Estimated by a model fitted to DFT

With estimated r2SCAN+rVV10, we obtain for the Hf3AlN(010)/ilmenite-type CaSnO3(10-14) interface (remark: this method failed a lab check: work of separation) a work per unit area to separate the interface into two free surfaces of 3.3 J m⁻².

Calculations on the HfMo2(100)/Zr3Ge(100) interface with estimated r2SCAN+rVV10 yield a work per unit area to separate the interface into two free surfaces of 4.2 J m⁻².

Calculations on the Ra(110)/MoSi2(101) interface with estimated r2SCAN+rVV10 yield a work per unit area to separate the interface into two free surfaces of 1.8 J m⁻².

With estimated r2SCAN+rVV10, we obtain for the CaPdF6(01-12)/HfO2(011) (Pbca) interface a work per unit area to separate the interface into two free surfaces of 1 J m⁻².